Surrogate-model predictions for real and hypothetical materials.

* NaTaO3/NaSbO3 on LaAl0.75Sc0.25O3(001): an ML model of a dielectric-dependent hybrid+SOC (remark: this method failed a lab check) valence-band offset (NaTaO3 minus NaSbO3) 0.48 eV
* β-Al0.25In0.5Ga1.25O3/β-(AlxGa1−x)2O3 (x = 0.375) heterojunction, strained to β-Al0.75Ga1.25O3 (001): an ML model of a dielectric-dependent hybrid+SOC (remark: this method failed a lab check) valence-band offset (β-Al0.25In0.5Ga1.25O3 minus β-Al0.75Ga1.25O3) 0.33 eV
* β-In0.5Ga1.5O3/β-AlGaO3 on β-Ga2O3(010): an ML model of a dielectric-dependent hybrid+SOC (remark: this method failed a lab check) valence-band offset (β-In0.5Ga1.5O3 minus β-AlGaO3) 0.04 eV
* KxAg1−xTaO3 (x = 0.5)/AgTaO3 heterojunction, strained to PbSn0.5Ti0.5O3 (001): an ML model of a dielectric-dependent hybrid+SOC (remark: this method failed a lab check) valence-band offset (K0.5Ag0.5TaO3 minus AgTaO3) -0.37 eV
* SrHfO3/PbHfO3 heterojunction, strained to SrTiO3 (001): an ML model of a dielectric-dependent hybrid+SOC (remark: this method failed a lab check) valence-band offset (SrHfO3 minus PbHfO3) -1.19 eV
* β-Al0.75Ga1.25O3/β-Al0.5In0.5GaO3 on β-Ga2O3(−201): an ML model of a dielectric-dependent hybrid+SOC (remark: this method failed a lab check) valence-band offset (β-Al0.75Ga1.25O3 minus β-Al0.5In0.5GaO3) -0.51 eV
* KNbxSb1−xO3 (x = 0.5)/SrxCa1−xHfO3 (x = 0.5) heterojunction, strained to SrTiO3 (001): an ML model of a dielectric-dependent hybrid+SOC (remark: this method failed a lab check) valence-band offset (KNb0.5Sb0.5O3 minus Sr0.5Ca0.5HfO3) -0.20 eV
* β-Al1.25Ga0.75O3/β-Al0.25In0.25Ga1.5O3 on β-Ga2O3(001): an ML model of a dielectric-dependent hybrid+SOC (remark: this method failed a lab check) valence-band offset (β-Al1.25Ga0.75O3 minus β-Al0.25In0.25Ga1.5O3) -0.20 eV
* Ba0.5Sr0.5Zr0.25Sn0.75O3/SrSnO3 on SrZrO3(001): an ML model of a dielectric-dependent hybrid+SOC (remark: this method failed a lab check) valence-band offset (Ba0.5Sr0.5Zr0.25Sn0.75O3 minus SrSnO3) 0.05 eV
* β-Al0.75In0.5Ga0.75O3/β-AlGaO3 heterojunction, strained to β-Al1.25Ga0.75O3 (010): an ML model of a dielectric-dependent hybrid+SOC (remark: this method failed a lab check) valence-band offset (β-Al0.75In0.5Ga0.75O3 minus β-AlGaO3) 0.15 eV
* BaTiO3/SrxPb1−xHfO3 (x = 0.5) heterojunction, strained to KTaO3 (001): an ML model of a dielectric-dependent hybrid+SOC (remark: this method failed a lab check) valence-band offset (BaTiO3 minus Sr0.5Pb0.5HfO3) -0.52 eV
* CaxPb1−xTiO3 (x = 0.5)/PbZrO3 heterojunction, strained to PbZr0.75Sn0.25O3 (001): an ML model of a dielectric-dependent hybrid+SOC (remark: this method failed a lab check) valence-band offset (Ca0.5Pb0.5TiO3 minus PbZrO3) 0.29 eV
* β-AlGaO3/β-(AlxGa1−x)2O3 (x = 0.375) heterojunction, strained to β-AlIn0.25Ga0.75O3 (001): an ML model of a dielectric-dependent hybrid+SOC (remark: this method failed a lab check) valence-band offset (β-AlGaO3 minus β-Al0.75Ga1.25O3) -0.06 eV
* BaxPb1−xTiO3 (x = 0.5)/SrZrxHf1−xO3 (x = 0.75) heterojunction, strained to Ba0.5Pb0.5SnO3 (001): an ML model of a dielectric-dependent hybrid+SOC (remark: this method failed a lab check) valence-band offset (Ba0.5Pb0.5TiO3 minus SrZr0.75Hf0.25O3) 1.20 eV
* SrZrxSn1−xO3 (x = 0.25)/NaTaO3 heterojunction, strained to SrTiO3 (001): an ML model of a dielectric-dependent hybrid+SOC (remark: this method failed a lab check) valence-band offset (SrZr0.25Sn0.75O3 minus NaTaO3) -0.25 eV
* Ba0.5Ca0.5Zr0.5Hf0.5O3/Ba0.5Ca0.5Zr0.25Hf0.75O3 heterojunction, strained to SrZr0.75Hf0.25O3 (001): an ML model of a dielectric-dependent hybrid+SOC (remark: this method failed a lab check) valence-band offset (Ba0.5Ca0.5Zr0.5Hf0.5O3 minus Ba0.5Ca0.5Zr0.25Hf0.75O3) 0.02 eV
* β-AlxIn1−xGaO3 (x = 0.75)/β-(AlxGa1−x)2O3 (x = 0.375) heterojunction, strained to β-Al1.25In0.25Ga0.5O3 (001): an ML model of a dielectric-dependent hybrid+SOC (remark: this method failed a lab check) valence-band offset (β-Al0.75In0.25GaO3 minus β-Al0.75Ga1.25O3) 0.05 eV
* β-Al0.75Ga1.25O3/β-Al1.5Ga0.5O3 on β-Ga2O3(010): an ML model of a dielectric-dependent hybrid+SOC (remark: this method failed a lab check) valence-band offset (β-Al0.75Ga1.25O3 minus β-Al1.5Ga0.5O3) 0.15 eV
* β-(InxGa1−x)2O3 (x = 0.125)/β-AlInxGa1−xO3 (x = 0.5) heterojunction, strained to β-Al0.5In0.25Ga1.25O3 (010): an ML model of a dielectric-dependent hybrid+SOC (remark: this method failed a lab check) valence-band offset (β-In0.25Ga1.75O3 minus β-AlIn0.5Ga0.5O3) 0.02 eV
* CaZrxHf1−xO3 (x = 0.25)/YScO3 heterojunction, strained to SrTiO3 (001): an ML model of a dielectric-dependent hybrid+SOC (remark: this method failed a lab check) valence-band offset (CaZr0.25Hf0.75O3 minus YScO3) -0.49 eV
* β-AlGaO3/β-Al0.5In0.25Ga1.25O3 heterojunction, strained to β-Al0.5Ga1.5O3 (010): an ML model of a dielectric-dependent hybrid+SOC (remark: this method failed a lab check) valence-band offset (β-AlGaO3 minus β-Al0.5In0.25Ga1.25O3) -0.13 eV
* KTaO3/AgTaO3 heterojunction, strained to K0.5Na0.5Ta0.75Nb0.25O3 (001): an ML model of a dielectric-dependent hybrid+SOC (remark: this method failed a lab check) valence-band offset (KTaO3 minus AgTaO3) -0.73 eV
* K0.5Na0.5Ta0.75Nb0.25O3/LaAlxLu1−xO3 (x = 0.75) heterojunction, strained to SrTiO3 (001): an ML model of a dielectric-dependent hybrid+SOC (remark: this method failed a lab check) valence-band offset (K0.5Na0.5Ta0.75Nb0.25O3 minus LaAl0.75Lu0.25O3) -0.39 eV
* K0.5Na0.5Ta0.5Nb0.5O3/Ca0.5Pb0.5SnO3 on GdScO3(001): an ML model of a dielectric-dependent hybrid+SOC (remark: this method failed a lab check) valence-band offset (K0.5Na0.5Ta0.5Nb0.5O3 minus Ca0.5Pb0.5SnO3) -0.78 eV
* BaTixGe1−xO3 (x = 0.75)/CaSnO3 heterojunction, strained to AgNbO3 (001): an ML model of a dielectric-dependent hybrid+SOC (remark: this method failed a lab check) valence-band offset (BaTi0.75Ge0.25O3 minus CaSnO3) 0.98 eV
* CaxPb1−xHfO3 (x = 0.5)/LaGaxSc1−xO3 (x = 0.5) heterojunction, strained to SrZr0.5Ti0.5O3 (001): an ML model of a dielectric-dependent hybrid+SOC (remark: this method failed a lab check) valence-band offset (Ca0.5Pb0.5HfO3 minus LaGa0.5Sc0.5O3) 1.09 eV
* LaxY1−xScO3 (x = 0.5)/AgSbO3 heterojunction, strained to SrTiO3 (001): an ML model of a dielectric-dependent hybrid+SOC (remark: this method failed a lab check) valence-band offset (La0.5Y0.5ScO3 minus AgSbO3) -0.65 eV
* PbTiO3/LaAlO3 heterojunction, strained to KSbO3 (001): an ML model of a dielectric-dependent hybrid+SOC (remark: this method failed a lab check) valence-band offset (PbTiO3 minus LaAlO3) 1.09 eV
* β-Al0.5In0.25Ga1.25O3/β-Al1.5In0.25Ga0.25O3 heterojunction, strained to β-Al1.5In0.5O3 (010): an ML model of a dielectric-dependent hybrid+SOC (remark: this method failed a lab check) valence-band offset (β-Al0.5In0.25Ga1.25O3 minus β-Al1.5In0.25Ga0.25O3) 0.32 eV
* β-(AlxGa1−x)2O3 (x = 0.125)/β-Al0.25In0.5Ga1.25O3 heterojunction, strained to β-Al0.5Ga1.5O3 (001): an ML model of a dielectric-dependent hybrid+SOC (remark: this method failed a lab check) valence-band offset (β-Al0.25Ga1.75O3 minus β-Al0.25In0.5Ga1.25O3) -0.25 eV
* AgNbO3/Sr0.5Ca0.5Sn0.25Ti0.75O3 heterojunction, strained to SrTiO3 (001): an ML model of a dielectric-dependent hybrid+SOC (remark: this method failed a lab check) valence-band offset (AgNbO3 minus Sr0.5Ca0.5Sn0.25Ti0.75O3) 1.00 eV
* NaxAg1−xNbO3 (x = 0.5)/CaSnO3 heterojunction, strained to SrHfO3 (001): an ML model of a dielectric-dependent hybrid+SOC (remark: this method failed a lab check) valence-band offset (Na0.5Ag0.5NbO3 minus CaSnO3) 1.28 eV